| Formula | Functional | Density ρ [g/cm^3] |
|---|---|---|
| amorphous La48Si41Al11 oxynitride with 31% N | an ML model of a learned potential | 4.80 |
| melt-quenched amorphous GaAsTe (atomic ratio Ga:As:Te = 14:64:22) | an ML model of a learned potential | 4.96 |
| melt-quenched amorphous SiAsTeS (atomic ratio Si:As:Te:S = 12:20:18:50) | an ML model of a learned potential | 3.14 |
| amorphous Mg55Si19V14Y12 oxide | an ML model of a learned potential | 3.43 |
| melt-quenched amorphous NbSiSbTeSe (atomic ratio Nb:Si:Sb:Te:Se = 27:21:20:25:7) | an ML model of a learned potential | 4.91 |
| melt-quenched amorphous Si–Sc–O–N (22.9 at.% Si, 15.9 at.% Sc, 44 at.% O and 17.1 at.% N) | an ML model of a learned potential | 3.07 |
| melt-quenched amorphous GeSiSeS (atomic ratio Ge:Si:Se:S = 2:28:63:7) | an ML model of a learned potential | 3.00 |
| amorphous Sr66S34 oxide | an ML model of a learned potential | 4.09 |